Rough figures, taken from calculations and perturbed at random

{"formula": "monoclinic ZrO2", "case": "Ti on Zr's site next to a vacancy of O", "xc": "approximate HSE06", "binding energy (attraction positive) for Ti_Zr(-1) + v_O(+1) → Ti_Zr–v_O(0) [eV]": 0.49}
{"formula": "Hf0.5Zr0.5O2 in hafnia's polar orthorhombic form, with Hf and Zr in alternate (001) planes", "case": "one Ti atom in place of a host Hf atom paired with the Al-on-Hf substitution at nearest-neighbour distance", "xc": "approximate HSE06", "remark": "Al_Hf–Ti_Hf can rearrange into a lower defect", "0/-1 level relative to the VBM [eV]": 1.05}
{"formula": "α-Al2O3", "case": "C_O-Ti_Al complex", "xc": "approximate HSE06", "ε(+3/+1) referenced to the valence band edge [eV]": 2.34}
{"formula": "β-Ga2O3", "case": "H_i-O_i pair", "xc": "approximate HSE06", "ε(+2/+1) above the valence band maximum [eV]": 1.09}
{"formula": "hexagonal GeO2", "case": "missing oxygen atom", "xc": "approximate HSE06", "ε(+2/0) above the valence band maximum [eV]": 2.83}
{"formula": "wurtzite GaN", "case": "C at a site normally held by Ga and substitutional Li on the Ga site side by side", "xc": "approximate HSE06", "remark": "the host may rearrange around C_Ga–Li_Ga(+2)", "energy of the +2/+1 transition above the valence band top [eV]": -0.09}
{"formula": "o-HfO2", "sg": "Pca21", "case": "substitutional Mg on the Hf site immediately neighbouring the C_O substitutional defect", "xc": "approximate HSE06", "thermodynamic +1/-1 level above the valence band [eV]": 3.85}